Estimates, from a fitted model

ML-estimated average atomic volume [Å³]
Cd3Al 20.4
Ru2MnCa6O12 12.38
NdSiNi2B2 12.72
SiTeO 24.9
Rb3Sn3Te11 38.2
Mo4NdSe8 20.6
Na6YbB3O9 11.89
V2Nb (P6_3/mmc, hexagonal) 15.34
AuInEu2 (F-43m, cubic) 29.1
H12Ag2GeO4F6 10.22
InKF4 15.87
Li2PH3O5 9.39
CePt3 17.79
Ti5H6RuO4 8.28
LaSeCl 25.9
NiSeS4 20.5